Output of a DFT surrogate for materials that may not exist:

La16Cr7TeO48 (space group Cm)
functional: ML-HSEsol
formation enthalpy: -2.84 eV per atom

RbHg (space group P1̄)
functional: ML-DFT (r2SCAN)
formation enthalpy: -0.22 eV per atom